Rough figures, taken from calculations and perturbed at random.

For an aluminum–gallium defect pair (Al_Sn–Ga_Sn) in tetragonal rutile O2Sn (remark: the host may rearrange around Al_Sn–Ga_Sn(0)), we find the approximate HSE E_bind (positive = bound) for neutral pair from neutral constituents to be about 0.63 eV.
Density functional theory with approximate HSE puts the E_bind (positive = bound) for neutral pair from neutral constituents for Ti on In's site next to Zn on In's site in bixbyite In2O3 (Ia-3) at about 2.76 eV.
In this work, the E_bind (positive = bound) for neutral pair from neutral constituents for a gold–phosphorus defect pair (Au_Si–P_Si) in diamond cubic Si at the approximate HSE level is about 1.37 eV.
The E_bind (positive = bound) for neutral pair from neutral constituents for a lanthanum–vacancy defect pair (La_Hf–V_O) in hafnon (HfO4Si), according to approximate HSE, is about 3.11 eV.
Approximate HSE E_bind (positive = bound) for neutral pair from neutral constituents for a gallium–oxygen defect pair (Ga_Si–O_C) in 4H-CSi (P6_3mc, hexagonal): 2.98 eV.
Turning to B on Si's site next to C on Si's site in beta-Si3N4 (P63/m), the approximate HSE E_bind (positive = bound) for neutral pair from neutral constituents amounts to 0.23 eV.
The short answer is that the approximate HSE E_bind (positive = bound) for neutral pair from neutral constituents for a beryllium–beryllium defect pair (Be_Si–Be_Si) in 4H-CSi (P6_3mc, hexagonal) (remark: Be_Si–Be_Si(0) may not be converged; Be_Si–Be_Si can rearrange into a lower defect) is 0.63 eV.
The approximate HSE number for the E_bind (positive = bound) for neutral pair from neutral constituents of a nitrogen–vacancy defect pair (N_O–V_O) in α-quartz O2Si (P3_221, trigonal) (remark: N_O–v_O(0) has rearranged away from the named sites) is 1.91 eV.
At the approximate HSE level, the E_bind (positive = bound) for neutral pair from neutral constituents for a chlorine–fluorine defect pair (Cl_O–F_O) in monoclinic O2Zr (P2_1/c, monoclinic) is 0.45 eV.
For the E_bind (positive = bound) for neutral pair from neutral constituents for a calcium–hafnium defect pair (Ca_Al–Hf_Al) in alpha-Al2O3, the approximate HSE value is about 6.85 eV.
For C on As's site next to Zn on Ga's site in CuAu-I ordered InGaAs2 (P-4m2, an ordered alloy), the approximate HSE E_bind (positive = bound) for neutral pair from neutral constituents is about -0.14 eV.
If approximate HSE is used for a chlorine–hydrogen defect pair (Cl_O–H_i) in beta-Ga2O3 (C2/m, monoclinic), the resulting E_bind (positive = bound) for neutral pair from neutral constituents is -0.58 eV.
For a scandium–nitrogen defect pair (Sc_Ga–N_i) in wurtzite GaN (P6_3mc, hexagonal), approximate HSE gives the E_bind (positive = bound) for neutral pair from neutral constituents as 0.5 eV.
System: an oxygen–vacancy defect pair (O_P–V_P) in cubic GaP (remark: the host may rearrange around O_P–v_P(0); O_P–v_P can rearrange into a lower defect; v_P can rearrange into a lower defect); functional: approximate HSE; E_bind (positive = bound) for neutral pair from neutral constituents: about 1.64 eV.
Here the E_bind (positive = bound) for neutral pair from neutral constituents for an indium–magnesium defect pair (In_Hf–Mg_Hf) in m-HfO2 (remark: the host may rearrange around In_Hf–Mg_Hf(0)) is given by approximate HSE as 0.30 eV.
With approximate HSE, the E_bind (positive = bound) for neutral pair from neutral constituents for a boron–vacancy defect pair (B_C–V_C) in 3C-CSi is 2.32 eV.
